| crystal | symmetry | method | estimated band gap [eV] |
|---|---|---|---|
| CaBe3TiB3P3O18 | P31c | ML-HSE06 | 4.64 |
| SrCa2WN4 | Pmn21 | ML-HSE06 | 3.70 |
| Rb2Cd2AsI3 | Cc, no. 9 | ML-HSE06 | 2.26 |
| Sr4CrMoO10 | Fmm2, no. 42 | ML-HSE06 | 2.58 |
| KLiSnF6 | P312, no. 149 | ML-HSE06 with spin-orbit coupling | 8.25 |
| RbNa(NH2)2 | Pnma, no. 62 | ML-HSE06 | 3.50 |
| Cs2PuHfSe4 | P2/m | ML-HSE06 | 0.00 |
| Ba2SrZn3F12 | R-3m, no. 166 | ML-HSE06 | 6.88 |
| Rb2TlKCl4 | P2/m | ML-HSE06 | 4.98 |
| ScO2 | I-42d, no. 122 | ML-HSE06 | 5.05 |
| Li3Ti2O5 | Immm, no. 71 | ML-HSE06 | 0.08 |
| NaLi2Bi | Pmmn, no. 59 | ML-HSE06 | 0.67 |